CaInIO$_{6}$ in P312; ML-r²SCAN with spin–orbit coupling; r2SCAN gap with the coupling 2.99 eV
C$_{5}$Ag$_{4}$BaN$_{2}$Te$_{5}$ in P$\bar{1}$; ML-r²SCAN with spin–orbit coupling; r2SCAN gap with the coupling 0.95 eV
C$_{12}$H$_{8}$SnPO$_{2}$ in Fdd2; ML-r²SCAN with spin–orbit coupling; r2SCAN gap with the coupling 2.93 eV
C$_{13}$H$_{19}$ClO$_{4}$Se in Fd$\bar{3}$; ML-r²SCAN with spin–orbit coupling; r2SCAN gap with the coupling 4.30 eV
Cs$_{2}$Pr$_{2}$Ti$_{3}$CO$_{12}$ in Cmm2; ML-r²SCAN with spin–orbit coupling (remark: 4f levels left out); r2SCAN gap with the coupling 2.89 eV
TlTaO$_{4}$ in P2$_{1}$/c; ML-r²SCAN with spin–orbit coupling; r2SCAN gap with the coupling 1.66 eV
Rb$_{2}$AgPdBr$_{5}$ in P4/mmm; ML-r²SCAN with spin–orbit coupling; r2SCAN gap with the coupling 0.36 eV
C12H9CdCl2B3 in P-1; ML-r²SCAN with spin–orbit coupling; r2SCAN gap with the coupling 3.16 eV
Cs$_{3}$SI in P4/nmm; ML-r²SCAN with spin–orbit coupling; r2SCAN gap with the coupling 2.28 eV
bismuth indate (BiInO$_{3}$) in Pnma; ML-r²SCAN with spin–orbit coupling; r2SCAN gap with the coupling 2.81 eV
LiAl(CN$_{2}$)$_{2}$ in Pbcn; ML-r²SCAN with spin–orbit coupling; r2SCAN gap with the coupling 3.99 eV
B6H9FN4O5 in P-1; ML-r²SCAN with spin–orbit coupling; r2SCAN gap with the coupling 5.85 eV
calcium silicon nitride (CaSiN$_{2}$) in P4$_{2}$/mnm; ML-r²SCAN with spin–orbit coupling; r2SCAN gap with the coupling 3.60 eV
K$_{3}$Sn$_{2}$Br$_{7}$ in I4/mmm; ML-r²SCAN with spin–orbit coupling; r2SCAN gap with the coupling 0.94 eV
YIn(AlF$_{4}$)F$_{2}$ in P1; ML-r²SCAN with spin–orbit coupling; r2SCAN gap with the coupling 2.74 eV
RaSe$_{3}$ in Cmcm; ML-r²SCAN with spin–orbit coupling; r2SCAN gap with the coupling 0.76 eV